V(110)/La₂SiO₅(100) interface
functional: ML-r2SCAN+rVV10 with HSE06 band edges
n-type Schottky barrier: 1.66 eV

VIr on Si(110), with segregated Au
functional: ML-r2SCAN with HSE06 band edges
remark: this method failed a lab check
n-type Schottky barrier: 0.63 eV

cesium scandium bismuth sulfide (Cs₄Sc₃BiS₈) (No. 97)
functional: ML-r2SCAN+rVV10
mean κ_lat at 300 K with no phonon–isotope scattering (r2SCAN phonon BTE): 1.07 W m⁻¹ K⁻¹

iridium (Ir) (No. 225), dilute-limit Al incorporation
functional: ML-r²SCAN
solution energy relative to the elemental solute: -1.69 eV

intermetallic Ag₂Pd₆Pt₂Au₃ (No. 10)
functional: ML-r²SCAN
compression modulus: 173 GPa

niobium sulfide (Nb₇S₁₂) (No. 12)
functional: ML-HSE06
estimated band gap: 0.00 eV

scandium(III) selenide (Sc₂Se₃) (No. 70), Fe substituting for Se (Fe_Se)
functional: ML-r2SCAN with HSE06 band edges
remark: further charges may be stable
trap level Et − Ev (0/+): 0.97 eV

amorphous In₀.₅Ge₀.₃₇Te₀.₁₃
functional: ML-r2SCAN with HSE06's shift
remark: a learned potential made the glass; this method failed a lab check
estimated Tauc gap energy ET: 0.27 eV

LaTaO₄(001) grown on PdP₂O₆(010)
functional: ML-r2SCAN+rVV10 with HSE06 band edges
valence band discontinuity ΔEv (positive if higher in LaTaO₄): 1.13 eV

Rb₂CaGeO₄ (No. 121), missing O atom (V_O)
functional: ML-DD-RSH-CAM
remark: further charges may be stable
trap level Et − Ev (0/+): 3.98 eV

As₂P₂Se₅S (No. 139)
functional: ML-r2SCAN+rVV10
modulus of rigidity (G): 12.6 GPa

Pd5La4Sn (P4/m), (121) surface
functional: ML-r²SCAN
E_ads(O) from r2SCAN: -2.15 eV